Learned estimates of DFT results for real and hypothetical materials (not first-principles results):

[ML-r2SCAN+rVV10] monoclinic Co1 F2 H14 Mn12 N2 O8 (C2/m): hole eff. mass = 9.2 m0
[ML-r2SCAN+rVV10] Al10Bi3Sb3O24 (Pmn21): hole eff. mass = 3.6 m0
[ML-r2SCAN+U] triclinic Ag2 Bi1 Cr1 F8 (P1): hole eff. mass = 11.1 m0
[ML-r2SCAN+rVV10] monoclinic Bi1 K2 Pu1 S4 (P2/m): hole eff. mass = 6.8 m0
[ML-r2SCAN+rVV10] monoclinic C₁₇H₁₅CdNO₆ (C2/c): hole eff. mass = 9.1 m0
[ML-r2SCAN+rVV10] orthorhombic Al1 Li3 Sb2 (Cmce): hole eff. mass = 0.44 m0
[ML-r2SCAN+rVV10] Ca4Co4As4Cl3O16F (Cmcm): hole eff. mass = 13.3 m0
[ML-HSE06 with spin-orbit coupling where it matters, averaged at 300 K, over all directions] tetragonal Ag1 Ga3 P2 Se2 (P4̄m2): avg. m_h* at the HSE06 level = 0.71 m0
[ML-r2SCAN+rVV10] orthorhombic Ba1 Cu1 S1 Te2 Y1 (Cmcm): hole eff. mass = 0.55 m0
[ML-r2SCAN+U+rVV10] monoclinic Mn3 O8 Se1 (C2/m): hole eff. mass = 2.97 m0
[ML-r2SCAN+rVV10] orthorhombic Br1 I1 K4 O1 (Cmcm): hole eff. mass = 1.72 m0
[ML-r2SCAN+rVV10] orthorhombic As3 Ba3 In1 (Cmce): hole eff. mass = 0.86 m0